Neural-network predictions for materials that may not exist

an ML model of a dielectric-dependent hybrid+SOC predicts that YLuO3/KTa0.5Nb0.5O3 on SrTiO3(001) (remark: this method failed a lab check) has a valence band offset ΔEv (positive if lower in KTa0.5Nb0.5O3) of 0.5 eV.
an ML model of a dielectric-dependent hybrid+SOC predicts that NaNb0.5Sb0.5O3/KNb0.75Sb0.25O3 on BiAl0.25Sc0.75O3(001) (remark: this method failed a lab check) has a valence band offset ΔEv (positive if lower in KNb0.75Sb0.25O3) of -0.2 eV.
an ML model of a dielectric-dependent hybrid+SOC gives the interface of SrTiO3 with SrSnO3, (001) orientation, at the in-plane lattice constant of NaNbO3 (remark: this method failed a lab check) a valence band offset ΔEv (positive if lower in SrSnO3) of 1.0 eV.
an ML model of a dielectric-dependent hybrid+SOC predicts that the interface of BaSnO3 with LaYO3, (001) orientation, at the in-plane lattice constant of BaSn0.25Ti0.75O3 (remark: this method failed a lab check) has a valence band offset ΔEv (positive if lower in LaYO3) of -0.6 eV.
an ML model of a dielectric-dependent hybrid+SOC predicts that the interface of β-(Al0.125Ga0.875)2O3 with β-Ga2O3, (010) orientation, at the in-plane lattice constant of β-Al1.25In0.5Ga0.25O3 (remark: this method failed a lab check) has a valence band offset ΔEv (positive if lower in β-Ga2O3) of 0.0 eV.
an ML model of a dielectric-dependent hybrid+SOC predicts that the interface of BaZrO3 with PbSnO3, (001) orientation, at the in-plane lattice constant of PbSnO3 (remark: this method failed a lab check) has a valence band offset ΔEv (positive if lower in PbSnO3) of -0.9 eV.
an ML model of a dielectric-dependent hybrid+SOC predicts that the interface of SrTiO3 with KSbO3, (001) orientation, at the in-plane lattice constant of LSAT (remark: this method failed a lab check) has a valence band offset ΔEv (positive if lower in KSbO3) of 0.8 eV.
an ML model of a dielectric-dependent hybrid+SOC predicts that the interface of β-AlIn0.25Ga0.75O3 with β-Al0.5In0.25Ga1.25O3, (010) orientation, at the in-plane lattice constant of β-Al0.5Ga1.5O3 (remark: this method failed a lab check) has a valence band offset ΔEv (positive if lower in β-Al0.5In0.25Ga1.25O3) of -0.2 eV.
an ML model of a dielectric-dependent hybrid+SOC predicts that β-Ga2O3/β-Al0.5In0.5GaO3 on β-Al1.5In0.5O3(010) (remark: this method failed a lab check) has a valence band offset ΔEv (positive if lower in β-Al0.5In0.5GaO3) of -0.2 eV.
an ML model of a dielectric-dependent hybrid+SOC gives the interface of KNbO3 with CaZrO3, (001) orientation, at the in-plane lattice constant of SrHf0.5Sn0.5O3 (remark: this method failed a lab check) a valence band offset ΔEv (positive if lower in CaZrO3) of 0.7 eV.
an ML model of a dielectric-dependent hybrid+SOC predicts that the interface of β-Al1.25In0.25Ga0.5O3 with β-(In0.125Ga0.875)2O3, (010) orientation, at the in-plane lattice constant of β-Al0.25In0.5Ga1.25O3 (remark: this method failed a lab check) has a valence band offset ΔEv (positive if lower in β-In0.25Ga1.75O3) of -0.1 eV.
an ML model of a dielectric-dependent hybrid+SOC gives KTa0.75Nb0.25O3/BaHf0.75Ge0.25O3 on SrTiO3(001) (remark: this method failed a lab check) a valence band offset ΔEv (positive if lower in BaHf0.75Ge0.25O3) of 0.0 eV.
an ML model of a dielectric-dependent hybrid+SOC predicts that the interface of Sr0.5Pb0.5TiO3 with YLuO3, (001) orientation, at the in-plane lattice constant of PrScO3 (remark: this method failed a lab check) has a valence band offset ΔEv (positive if lower in YLuO3) of 0.5 eV.
an ML model of a dielectric-dependent hybrid+SOC gives the interface of PbTiO3 with Ba0.5Ca0.5SnO3, (001) orientation, at the in-plane lattice constant of KTaO3 (remark: this method failed a lab check) a valence band offset ΔEv (positive if lower in Ba0.5Ca0.5SnO3) of 1.8 eV.
an ML model of a dielectric-dependent hybrid+SOC gives the interface of SrZr0.25Sn0.75O3 with K0.5Na0.5NbO3, (001) orientation, at the in-plane lattice constant of GdScO3 (remark: this method failed a lab check) a valence band offset ΔEv (positive if lower in K0.5Na0.5NbO3) of -0.6 eV.
an ML model of a dielectric-dependent hybrid+SOC gives the interface of β-Al1.25In0.5Ga0.25O3 with β-(Al0.25Ga0.75)2O3, (001) orientation, at the in-plane lattice constant of β-Al0.5In0.5GaO3 (remark: this method failed a lab check) a valence band offset ΔEv (positive if lower in β-Al0.5Ga1.5O3) of -0.2 eV.
an ML model of a dielectric-dependent hybrid+SOC predicts that the interface of β-Al0.75In0.5Ga0.75O3 with β-(Al0.375Ga0.625)2O3, (001) orientation, at the in-plane lattice constant of β-Al0.75Ga1.25O3 (remark: this method failed a lab check) has a valence band offset ΔEv (positive if lower in β-Al0.75Ga1.25O3) of 0.3 eV.
an ML model of a dielectric-dependent hybrid+SOC predicts that the interface of SrSnO3 with KSbO3, (001) orientation, at the in-plane lattice constant of SrTiO3 (remark: this method failed a lab check) has a valence band offset ΔEv (positive if lower in KSbO3) of -0.2 eV.
an ML model of a dielectric-dependent hybrid+SOC gives the interface of β-(In0.125Ga0.875)2O3 with β-Al1.25In0.25Ga0.5O3, (−201) orientation, at the in-plane lattice constant of β-Ga2O3 (remark: this method failed a lab check) a valence band offset ΔEv (positive if lower in β-Al1.25In0.25Ga0.5O3) of 0.3 eV.
an ML model of a dielectric-dependent hybrid+SOC predicts that the interface of PbSnO3 with LaScO3, (001) orientation, at the in-plane lattice constant of KNbO3 (remark: this method failed a lab check) has a valence band offset ΔEv (positive if lower in LaScO3) of 0.5 eV.
an ML model of a dielectric-dependent hybrid+SOC gives the interface of NaTa0.75Sb0.25O3 with KTa0.75Sb0.25O3, (001) orientation, at the in-plane lattice constant of CaZr0.5Ge0.5O3 (remark: this method failed a lab check) a valence band offset ΔEv (positive if lower in KTa0.75Sb0.25O3) of -0.1 eV.
an ML model of a dielectric-dependent hybrid+SOC gives the interface of LaAl0.75Lu0.25O3 with Ba0.5Ca0.5TiO3, (001) orientation, at the in-plane lattice constant of PbZr0.25Hf0.75O3 (remark: this method failed a lab check) a valence band offset ΔEv (positive if lower in Ba0.5Ca0.5TiO3) of -0.1 eV.
an ML model of a dielectric-dependent hybrid+SOC gives the interface of NaTaO3 with YSc0.75In0.25O3, (001) orientation, at the in-plane lattice constant of BiScO3 (remark: this method failed a lab check) a valence band offset ΔEv (positive if lower in YSc0.75In0.25O3) of 0.0 eV.
an ML model of a dielectric-dependent hybrid+SOC gives the interface of β-(In0.25Ga0.75)2O3 with β-Al0.5In0.5GaO3, (010) orientation, at the in-plane lattice constant of β-Al0.25Ga1.75O3 (remark: this method failed a lab check) a valence band offset ΔEv (positive if lower in β-Al0.5In0.5GaO3) of -0.2 eV.